Estimates from a network trained on simulations for real and hypothetical materials:

Within ML-r²SCAN+rVV10, amorphous Sb11Te84Se5 (remark: a learned potential made the glass) is found to have a mass density (ρ) of 5.78 g/cc.